Task: estimate the ML-DFT (r2SCAN) result for rhombohedral RaNiCl4 (space group R-3m, no. 166).
Answer: max. phononic bandgap width 7 cm-1

Task: estimate the ML-DFT (r2SCAN) result for orthorhombic Zr8Co6B15Rh4W6 (space group Imm2, no. 44).
Answer: elastic stiffness C11 465 GPa

Q: What does ML-r2SCAN+rVV10 and r2SCAN give for tetragonal ordered Ba0.2Ca0.8Te (space group I4/mmm, no. 139)?
A: The average longitudinal optical (LO) phonon energy is 24.6 meV.

Task: estimate the ML-r2SCAN + spin-orbit coupling result for tetragonal K3ZnCl5 (space group I4/mcm, no. 140).
Answer: CB spin-splitting coefficient α 0.0000 eV Å